Values estimated by a neural network for materials that may not exist.

When Ba3TeS4 (space group Pmn21, #31) is calculated with ML-HSE06, the estimated band gap Eg is 2.1 eV. When a CuZn(110) coating on trigonal boria-structured B2O3(01−11) is calculated with ML-r2SCAN+rVV10 with HSE06 band edges, the barrier height ΦBn is 3.3 eV. When CuH2S2O8 (space group P21/c, #14) is calculated with ML-HSE06, the optical permittivity ε_opt is 2.6. When Ge19S31Se44Ta6 glass is calculated with ML-r2SCAN with HSE06's shift (remark: a learned potential made the glass; this method failed a lab check), the estimated band gap energy by the Tauc method is 1.8 eV. When Sn3Ca4Sr3Rb2As2 (space group P1, #1) is calculated with ML-r2SCAN+rVV10, the CBM effective mass is 0.4 m0. When ZnBi8Ge7Se20 (space group P3m1, #156) is calculated with ML-HSE06, the estimated band gap Eg is 0.9 eV. We ran ML-r2SCAN with HSE06's shift on amorphous Ta90Al10 oxide (remark: a learned potential made the glass; this method failed a lab check) and found that its estimated band gap energy by the Tauc method is 4.7 eV. We ran an ML model of the study of a defect (r2SCAN+rVV10, against HSE06's band edges) on a substitutional germanium impurity at the arsenic site in PbAs2O4 (space group P21/c, #14) (remark: further charges may be stable) and found that its E_form (mid-gap Fermi level, growth conditions favoring the defect) is 1.3 eV. We ran ML-r2SCAN on NaTlGe2O6 (space group I212121, #24) and found that its CBM effective mass is 0.4 m0. We ran ML-r2SCAN on MoC (space group P-6m2, #187) and found that its αV/3 at room temperature is 4 10⁻⁶/K. We ran ML-r2SCAN with HSE06 band edges on O vacancy in BaTi4O9 (space group P321) (in the growth that favours it most) (remark: further charges may be stable) and found that its formation energy with the Fermi level at midgap is -1.7 eV. When β-In0.5Al1.5O3/β-AlGa0.75In0.25O3 on β-Ga2O3(010) is calculated with an ML model of a dielectric-dependent hybrid + SOC (remark: this method failed a lab check), the valence band lineup (first layer measured from the second layer) is -0.2 eV. When a (0001)-oriented Ir3Cr surface (space group P63/mmc, #194) is calculated with ML-r2SCAN, the specific surface energy is 2.6 J m-2. When ordered Ga0.75Sc0.25N (space group P1, #1) is calculated with ML-r2SCAN, the static dielectric constant κ is 11. We ran ML-HSE06 on Ba6YFeBi6O18 (space group R-3, #148) and found that its optical permittivity ε_opt is 4.5. We ran ML-HSE06 on MgSiF6·6H2O (space group P21/c, #14) and found that its estimated band gap Eg is 8.1 eV.